Values estimated by a neural network for materials that may not exist (not first-principles results):

[ML-r²SCAN] Zn4SrF10 (I4/m) (remark: without LO-TO splitting): highest zone-center phonon = 452 cm⁻¹
[ML-HSE06] AgAl3P2Se2 (P-4m2), Ni(Ag) (remark: further charges may be stable): transition level above valence band (+1/0) = 0.66 eV
[ML-r2SCAN+U] Mg2FeGaMo2O8 (Pmma): formation energy = -2.28 eV per atom
[ML-HSE06 + spin-orbit coupling] interface of silicon with AlAsP (P content 62.5%) on Si0.5625Ge0.4375(001) (remark: this method failed a lab check): hole barrier from the first layer into the second = 0.56 eV